## Sr3EuYCrBr6F8 (space group P-1, no. 2)
ML-r2SCAN+U results
shear modulus G: 16.6 GPa

## LaMnC (space group P-1, no. 2)
ML-DFT-r2SCAN results
shear modulus G: 28.4 GPa